Output of a DFT surrogate for possibly hypothetical materials (not first-principles results)

[ML-r2SCAN+rVV10 with HSE06 band edges] K₂ZnSb₄S₈ (No. 2), Be_S, in the growth that favours it most (remark: further charges may be stable): formation energy with Fermi level in mid gap = 2.82 eV
[ML-r²SCAN] Fe₆₁Hf₂₆Si₁₃ metallic glass (remark: a learned potential made the glass): density = 9.86 g/cm³
[ML-r2SCAN+rVV10] a-Hf₀.₅₅Lu₀.₂₇Si₀.₁₈O₁.₈₆₅ (remark: a learned potential made the glass): formation energy = -3.60 eV/atom
[ML-r2SCAN+D3] a-As₆Sb₃₇Se₅₇ (remark: a learned potential made the glass): formation energy = -0.16 eV/atom